formula; theory; specific interfacial energy [J m-2]
RhTe on ZnTe(001); ML-r²SCAN; 0.6
ZrGa2 contact to Ge(001); ML-r²SCAN; 0.8
Zr3In contact to InAlAs2(110); ML-r²SCAN; -0.1
Ti contact to AlP(110); ML-r²SCAN; -0.8
Hf2Si contact to AlP(001); ML-r²SCAN; 0.8
YPt3 contact to ZnO(000-1); ML-r²SCAN; -0.3
Gd3Si5 on BAs(001); ML-r²SCAN; 0.1
YRh on CdSe(0001); ML-r²SCAN; -0.8